Neural-network predictions for known or invented materials (not calculations):

With ML-r2SCAN, we obtain for ZrN4Mg in P4/mmm a predicted band gap of 0.00 eV. With ML-r2SCAN+rVV10, we obtain for glassy Hf₀.₄₆Ta₀.₂₈P₀.₁₆Al₀.₁O₂.₁₇ (remark: a learned potential made the glass) a mass per unit volume of 7.02 g/cm^3. With ML-r2SCAN, we obtain for chalcopyrite BeGeP₂ (remark: without LO-TO splitting) a top zone-centre optical mode of 593 1/cm. With an ML model of the study of adsorption in HSE06+D4 (starting from r2SCAN's structures), we obtain for the (100) surface of Lu₇Y₂₄SbO₄₈ in Cmc2₁ a F adsorption energy (HSE06+D4) of -1.15 eV. Calculations on Y9Bi5B2O24 in P321 with ML-HSE06 yield an optical dielectric constant of 4.17. Calculations on body-centered cubic Mo(111) on tetragonal Bi₂O₂Te(112) with ML-r2SCAN+rVV10 with HSE06 band edges (remark: this method failed a lab check) yield a Schottky barrier Φn of -0.54 eV. Calculations on glassy B₀.₅₆Al₀.₄Si₀.₀₄O₁.₅₂ with ML-r2SCAN+rVV10 (remark: a learned potential made the glass) yield an energy of formation of -2.78 eV/atom. With ML-HSEsol, we obtain for Mg8Be7ZnSe8Te8 in Cm a predicted band gap of 3.03 eV. Calculations on the (001) surface of Mg₂LaSi₂P₂N₄ in C2/c with an ML model of the study of adsorption in HSE06+D4 (starting from r2SCAN+rVV10's structures) yield an O adsorption energy (HSE06+D4) of -0.56 eV. With ML-r2SCAN, we obtain for Zn₆PdHf₂ in P-3m1 a predicted band gap of 0.00 eV. Calculations on the orthorhombic InGaN₂(100) [wurtzite (11-20)]/orthorhombic OsP₂(101) heterointerface with ML-r2SCAN+rVV10 with HSE06 band edges yield a valence band discontinuity ΔEv (positive if higher in the film) of -1.16 eV. Calculations on hexagonal TaSi₂(10-10) on rhombohedral Bi₂Te₂S(0001) with ML-r2SCAN+rVV10 with HSE06 band edges (remark: this method failed a lab check) yield a Schottky barrier Φn of -0.72 eV. Calculations on MnMgTe₂ in R-3m with ML-r2SCAN yield a predicted band gap of 0.80 eV. Calculations on glassy HfTaSrOxNy (Hf:Ta:Sr = 66:26:8, O:N = 57:43) with ML-r2SCAN+rVV10 (remark: a learned potential made the glass) yield an E of 145 GPa. With ML-HSE06 with spin–orbit coupling, we obtain for InₓGa₁₋ₓAs (x = 0.3125)/Al₀.₃₁₂₅Ga₀.₆₈₇₅As₀.₈₇₅P₀.₁₂₅, coherently strained to (110)-oriented InP (remark: this method failed a lab check) a valence band discontinuity ΔEv (positive if higher in the first layer) of 0.11 eV. With ML-r2SCAN+rVV10 with HSE06 band edges, we obtain for the InSe(0001) (P6₃/mmc)/1:2 ordered perovskite Ba₃MgNb₂O₉(01-11) heterointerface a valence band discontinuity ΔEv (positive if higher in the film) of 1.29 eV. Calculations on Na6PuThBr7Cl7 in Cm with ML-r2SCAN+rVV10 yield a hole effective mass of 5.5 m0. Calculations on Mg3Fe2Ga4S12 in I-42m with ML-HSE06 yield a predicted band gap of 2.33 eV. Calculations on SrZrₓHf₁₋ₓO₃ (x = 0.75)/CaSnO₃, coherently strained to (001)-oriented SrZr₀.₇₅Sn₀.₂₅O₃ with an ML model of a dielectric-dependent hybrid with spin–orbit coupling (remark: this method failed a lab check) yield a valence band discontinuity ΔEv (positive if higher in the first layer) of 0.14 eV. Calculations on glassy Zr₀.₈₁Si₀.₁₃Al₀.₀₆O₁.₉₇ with ML-r2SCAN with HSE06's shift (remark: a learned potential made the glass; this method failed a lab check) yield a predicted optical band gap Eg from the Tauc plot of 5.21 eV. Calculations on the (001) surface of NiMg₂O₃ in C2/m (from the bulk band edges) with ML-HSE06 yield a VBM depth below vacuum of 5.75 eV. With ML-HSE06 with spin–orbit coupling, we obtain for In0.3125Ga0.6875As/In0.5Al0.5As0.75P0.25 on InP(001) (remark: this method failed a lab check) a conduction band discontinuity ΔEc (positive if higher in the second layer) of 0.60 eV. With ML-HSE06, we obtain for C₈H₁₄Cl₂Cu₂O₄S₂ in P2₁/c a predicted band gap of 3.92 eV. With ML-HSE06 with spin-orbit coupling, we obtain for CuY₂LiSe₄ in Pmn2₁ a predicted band gap of 2.20 eV.